# Neural-network predictions for known or invented materials (not simulated directly)

With ML-r²SCAN+rVV10 with HSE06 band edges, we obtain for Bi(0001) on LaGaO3(120) (orthorhombic perovskite structure) a φ$_{Bn}$ of 2.37 eV.

With ML-r²SCAN+rVV10 with HSE06 band edges, we obtain for an AgMg (110)/polar orthorhombic hafnia-structured ZrO$_2$ (100) stack a φ$_{Bn}$ of 1.00 eV.

Calculations on a Mo (110)/Li$_2$O (110) stack with ML-r²SCAN+rVV10 with HSE06 band edges yield a φ$_{Bn}$ of 2.91 eV.

With ML-r²SCAN+rVV10 with HSE06 band edges, we obtain for a Mg (0001)/BaSO$_4$ (001) stack a φ$_{Bn}$ of 2.77 eV.

Calculations on a Cd (0001)/Si$_2$N$_2$O (110) stack with ML-r²SCAN+rVV10 with HSE06 band edges yield a φ$_{Bn}$ of 4.12 eV.

Calculations on Rh(001) on Ta2O5(100) (B-type pentoxide structure) with ML-r²SCAN+rVV10 with HSE06 band edges yield a φ$_{Bn}$ of 1.36 eV.

With ML-r²SCAN+rVV10 with HSE06 band edges, we obtain for a Co (0001)/SrO (110) stack a φ$_{Bn}$ of 1.56 eV.

Calculations on a Zn (0001)/SnO$_2$ (110) stack with ML-r²SCAN+rVV10 with HSE06 band edges yield a φ$_{Bn}$ of -0.43 eV.

Calculations on a Sn (100)/PbF$_2$ (110) stack with ML-r²SCAN+rVV10 with HSE06 band edges yield a φ$_{Bn}$ of 2.25 eV.

Calculations on Pt(001) on ZnO(11−20) (wurtzite structure) with ML-r²SCAN+rVV10 with HSE06 band edges yield a φ$_{Bn}$ of 0.57 eV.

With ML-r²SCAN+rVV10 with HSE06 band edges, we obtain for a Ga (010)/Sr-terminated SrZrO$_3$ (101) stack a φ$_{Bn}$ of 1.42 eV.

Calculations on La(001) on Li2O(110) (antifluorite structure) with ML-r²SCAN+rVV10 with HSE06 band edges yield a φ$_{Bn}$ of 2.25 eV.

Calculations on an Ir (111)/PbF$_2$ (110) stack with ML-r²SCAN+rVV10 with HSE06 band edges yield a φ$_{Bn}$ of 2.93 eV.

With ML-r²SCAN+rVV10 with HSE06 band edges, we obtain for a Ga (010)/LaInO$_3$ (100) stack a φ$_{Bn}$ of 1.15 eV.

With ML-r²SCAN+rVV10 with HSE06 band edges, we obtain for RuAl(110) on LaScO3(001) (orthorhombic perovskite structure) a φ$_{Bn}$ of 2.36 eV.

Calculations on an Os (0001)/BaO (110) stack with ML-r²SCAN+rVV10 with HSE06 band edges yield a φ$_{Bn}$ of 0.90 eV.

With ML-r²SCAN+rVV10 with HSE06 band edges, we obtain for Na(110) on WO3(001) (monoclinic tungsten trioxide structure) a φ$_{Bn}$ of 0.02 eV.

With ML-r²SCAN+rVV10 with HSE06 band edges, we obtain for a Ti (0001)/La$_2$SiO$_5$ (100) stack a φ$_{Bn}$ of 1.52 eV.

Calculations on a TiAl (101)/WO$_3$ (001) stack with ML-r²SCAN+rVV10 with HSE06 band edges yield a φ$_{Bn}$ of -0.02 eV.

Calculations on a Pb (111)/Sn-terminated CaSnO$_3$ (010) stack with ML-r²SCAN+rVV10 with HSE06 band edges yield a φ$_{Bn}$ of 1.20 eV.

With ML-r²SCAN+rVV10 with HSE06 band edges, we obtain for a Rh (001)/LaScO$_3$ (001) stack a φ$_{Bn}$ of 2.72 eV.

Calculations on V(110) on LiAlO2(100) (γ-LiAlO2 structure) with ML-r²SCAN+rVV10 with HSE06 band edges yield a φ$_{Bn}$ of 1.95 eV.

With ML-r²SCAN+rVV10 with HSE06 band edges, we obtain for a Rh (111)/La-terminated La$_2$SiO$_5$ (010) stack a φ$_{Bn}$ of 2.87 eV.